Surrogate-model predictions

Task: estimate the ML-predicted r2SCAN+rVV10 result for a P6<sub>3</sub>/mmc Mg (0001)/Pm-3m RuAl (111) junction.
Answer: ideal work of separation (W<sub>sep</sub>) 3.3 J/m²

Task: estimate the ML-predicted r2SCAN+rVV10 result for P63/mcm Zr5Ge3(10-10) on P6/mmm HfB2(0001).
Answer: ideal work of separation (W<sub>sep</sub>) 5 J/m²

Task: estimate the ML-predicted r2SCAN+rVV10 result for a Pnnm PtO<sub>2</sub> (100)/Immm Sr<sub>2</sub>PdO<sub>3</sub> (001) junction.
Answer: ideal work of separation (W<sub>sep</sub>) 1.2 J/m²

Task: estimate the ML-predicted r2SCAN+rVV10 result for Pm-3n Nb3Ge(100) on Fm-3m InTe(111).
Answer: ideal work of separation (W<sub>sep</sub>) 2.5 J/m²

Q: What does ML-predicted r2SCAN+rVV10 give for a Pnma Ir<sub>2</sub>Si (010)/I4/mmm TiGa<sub>3</sub> (112) junction?
A: The ideal work of separation (W<sub>sep</sub>) is 3.9 J/m².

Task: estimate the ML-predicted r2SCAN+rVV10 result for a P-3m1 BaMg<sub>2</sub>Bi<sub>2</sub> (0001)/R-3c Al<sub>2</sub>O<sub>3</sub> (0001) junction.
Answer: ideal work of separation (W<sub>sep</sub>) 2.1 J/m²

Q: What does ML-predicted r2SCAN+rVV10 give for a Pm-3m FeNi<sub>3</sub> (110)/Pca2<sub>1</sub> ZrO<sub>2</sub> (110) junction (remark: this method failed a lab check: work of separation)?
A: The ideal work of separation (W<sub>sep</sub>) is 2.5 J/m².

Q: What does ML-predicted r2SCAN+rVV10 give for a F-43m CdSe (110)/Cc Cu<sub>2</sub>SiS<sub>3</sub> (010) junction?
A: The ideal work of separation (W<sub>sep</sub>) is 0.3 J/m².

Task: estimate the ML-predicted r2SCAN+rVV10 result for a Fm-3m Pt (100)/Pmn2<sub>1</sub> Cu<sub>2</sub>HgSiSe<sub>4</sub> (010) junction (remark: this method failed a lab check: work of separation).
Answer: ideal work of separation (W<sub>sep</sub>) 2 J/m²

Task: estimate the ML-predicted r2SCAN+rVV10 result for a Fm-3m HfN (100)/I4/mmm NbGa<sub>3</sub> (001) junction.
Answer: ideal work of separation (W<sub>sep</sub>) 2.3 J/m²

Task: estimate the ML-predicted r2SCAN+rVV10 result for an I4/mcm W<sub>2</sub>B (001)/I-42d ZnSnP<sub>2</sub> (100) junction (remark: this method failed a lab check: work of separation).
Answer: ideal work of separation (W<sub>sep</sub>) 3.4 J/m²

Task: estimate the ML-predicted r2SCAN+rVV10 result for the Sr (001)/MnP-type NiSi (011) interface (remark: this method has passed no lab check, and failed one on pairs that react).
Answer: separation work 2.2 J/m²

Task: estimate the ML-predicted r2SCAN+rVV10 result for Fd-3m Ge(110) on P4/nmm LaCuOSe(100).
Answer: ideal work of separation (W<sub>sep</sub>) 1 J/m²

Task: estimate the ML-predicted r2SCAN+rVV10 result for a P-62m TaN (11-20)/P4<sub>2</sub>/mnm RuO<sub>2</sub> (110) junction.
Answer: ideal work of separation (W<sub>sep</sub>) 1.4 J/m²

Task: estimate the ML-predicted r2SCAN+rVV10 result for Pm-3m TiTc(110) on P63/mmc Hf2S(10-12).
Answer: ideal work of separation (W<sub>sep</sub>) 3.6 J/m²

Q: What does ML-predicted r2SCAN+rVV10 give for a Fd-3m LaMg<sub>2</sub> (100)/Imma Zn<sub>2</sub>SnO<sub>4</sub> (010) [spinel (110)] junction (remark: this method failed a lab check: work of separation)?
A: The ideal work of separation (W<sub>sep</sub>) is 4 J/m².

Q: What does ML-predicted r2SCAN+rVV10 give for a Fd-3m Fe<sub>3</sub>O<sub>4</sub> (110)/Fm-3m Xe (110) junction (remark: this method failed a lab check: work of separation)?
A: The ideal work of separation (W<sub>sep</sub>) is 0.4 J/m².

Q: What does ML-predicted r2SCAN+rVV10 give for a P6<sub>3</sub>/mmc Hf<sub>2</sub>S (0001)/P6/mmm ThIr<sub>5</sub> (0001) junction?
A: The ideal work of separation (W<sub>sep</sub>) is 6.2 J/m².

Task: estimate the ML-predicted r2SCAN+rVV10 result for a Pnma Pd<sub>3</sub>B (001)/I4/mmm Na<sub>4</sub>OI<sub>2</sub> (001) junction (remark: this method failed a lab check: work of separation).
Answer: ideal work of separation (W<sub>sep</sub>) 0.6 J/m²

Q: What does ML-predicted r2SCAN+rVV10 give for Im-3m Ta(100) on Cmcm Nb2B3(111)?
A: The ideal work of separation (W<sub>sep</sub>) is 4.4 J/m².

Task: estimate the ML-predicted r2SCAN+rVV10 result for a P-6m2 MoP (10-11)/Pnma Nb<sub>2</sub>C (201) junction.
Answer: ideal work of separation (W<sub>sep</sub>) 3.9 J/m²

Q: What does ML-predicted r2SCAN+rVV10 give for the Al<sub>3</sub>Sc (111)/rutile-type MgF<sub>2</sub> (100) interface (remark: this method failed a lab check: a work of adhesion's change between two substrates)?
A: The separation work is 0.3 J/m².

Q: What does ML-predicted r2SCAN+rVV10 give for a Pm-3m Sc<sub>3</sub>InN (100)/Fm-3m Pt (100) junction?
A: The ideal work of separation (W<sub>sep</sub>) is 5.1 J/m².

Task: estimate the ML-predicted r2SCAN+rVV10 result for I-42d ZnSnSb2(110) on F-43m TiPtSn(110).
Answer: ideal work of separation (W<sub>sep</sub>) 2.2 J/m²